crystal  symmetry  case  theory  result
Sn<sub>2</sub>GaPd<sub>3</sub>  Cmcm  -  ML-DFT-r2SCAN  crystal binding energy relative to isolated atoms 4.12 eV/atom
HgLi<sub>2</sub>B<sub>6</sub>O<sub>11</sub>  Cm  temperature: 300 K  ML-DFT-r2SCAN  κ<sub>ph</sub> ∥ c 1.79 W m-1 K-1
Al<sub>18</sub>Nb<sub>2</sub>Mg<sub>3</sub>  Fd-3m  -  ML-DFT-r2SCAN  bulk/shear modulus ratio 1.54
MnTl<sub>2</sub>P<sub>4</sub>O<sub>12</sub>  P2<sub>1</sub>/c  -  ML-r2SCAN+U  valence-band separation E<sub>v1</sub> − E<sub>v2</sub> within the VBM spin channel 0.003 eV
HgRh<sub>2</sub>V  Fm-3m  -  ML-DFT-r2SCAN  ferromagnetic stabilization energy relative to the lowest competing magnetic order 0 meV per magnetic atom
GaFe<sub>4</sub>W  F-43m  -  ML-DFT-r2SCAN  r.m.s. Fermi speed 2.93 ×10⁵ m/s
Cs2RbGd3S6  R-3m  -  ML-r2SCAN+rVV10  maximum sphere-projected spin moment 7.02 μ_B
FeHgCa<sub>2</sub>F<sub>8</sub>  Cmcm  -  ML-DFT-r2SCAN  bandgap calculated with spin–orbit coupling (SOC) 0.68 eV
Co<sub>4</sub>SrBa<sub>7</sub>O<sub>12</sub>  Pm  -  ML-r2SCAN+U  volume 17.6 A^3/atom
Cd<sub>5</sub>HgO<sub>6</sub>  C2/m  -  ML-DFT-r2SCAN  constant-volume specific heat capacity at 298 K 0.313 J g⁻¹ K⁻¹
Pt<sub>2</sub>Gd<sub>3</sub>Sb<sub>3</sub>  P2<sub>1</sub>/m  -  ML-DFT-r2SCAN  crystal binding energy relative to isolated atoms 5.10 eV/atom
InNa<sub>6</sub>Rb<sub>3</sub>Cl<sub>3</sub>F<sub>8</sub>  R-3m  -  ML-r2SCAN+SOC  r2SCAN gap with SOC 0.90 eV